Learned estimates of DFT results for known or invented materials (not first-principles results)

With ML-DFT (r2SCAN), we obtain for In2SnO5 (space group Pnma) (at 300 K) an isotopically pure lattice thermal conductivity of 2.5 W/m-K.
With ML-r²SCAN+rVV10, we obtain for AsCa3Cl3 (space group Pm-3m) (temp. 300 K) an isotopically pure lattice thermal conductivity of 4 W/m-K.
Calculations on K2MnO6S2 (space group R-3m) (temp. 300 K) with ML-r²SCAN+U yield an isotopically pure lattice thermal conductivity of 1.4 W/m-K.
With ML-DFT (r2SCAN), we obtain for Tl2BaSiSe2S2 (space group C2) an average LTC at room temperature excluding isotope scattering, from r2SCAN Boltzmann transport calculations of 0.4 W/m-K.
With ML-DFT (r2SCAN), we obtain for AgClO4Pb4 (space group P1) (temperature: 300) an average LTC at room temperature excluding isotope scattering, from r2SCAN Boltzmann transport calculations of 0.9 W/m-K.
With ML-DFT (r2SCAN), we obtain for AsGeInO6 (space group P-31c) (temp. 300 K) an isotopically pure lattice thermal conductivity of 18 W/m-K.
With ML-DFT (r2SCAN), we obtain for AlBeLiS4Zn (space group Pc) (temp. 300 K) an isotopically pure lattice thermal conductivity of 15 W/m-K.
With ML-DFT (r2SCAN), we obtain for GeO2Zn (space group Pna2_1) an average LTC at room temperature excluding isotope scattering, from r2SCAN Boltzmann transport calculations of 6 W/m-K.
With ML-DFT (r2SCAN), we obtain for Ag2OSSnTe (space group C2) an average LTC at room temperature excluding isotope scattering, from r2SCAN Boltzmann transport calculations of 0.5 W/m-K.
With ML-r²SCAN+U, we obtain for O9Sc2V4 (space group P2/c) (temp. 300 K) an isotopically pure lattice thermal conductivity of 9 W/m-K.
Calculations on Be4O7Zn3 (space group Cm) (temp. 300 K) with ML-r²SCAN+rVV10 yield an isotopically pure lattice thermal conductivity of 26 W/m-K.
Calculations on CuHo3S7Si (space group C2) with ML-DFT (r2SCAN) yield an average LTC at room temperature excluding isotope scattering, from r2SCAN Boltzmann transport calculations of 1.7 W/m-K.
Calculations on Na2O3Re (space group P2_1/m) (temp. 300 K) with ML-DFT (r2SCAN) yield an isotopically pure lattice thermal conductivity of 5 W/m-K.
With ML-r²SCAN+rVV10, we obtain for BiCuNiSe3 (space group P2_12_12_1) (temperature: 300) an average LTC at room temperature excluding isotope scattering, from r2SCAN Boltzmann transport calculations of 1.5 W/m-K.
With ML-r²SCAN+rVV10, we obtain for CaCl4Fr2 (space group P6_3/m) (temp. 300 K) an isotopically pure lattice thermal conductivity of 0.5 W/m-K.
With ML-DFT (r2SCAN), we obtain for Mg2As2O5 (space group P-1) an average LTC at room temperature excluding isotope scattering, from r2SCAN Boltzmann transport calculations of 7 W/m-K.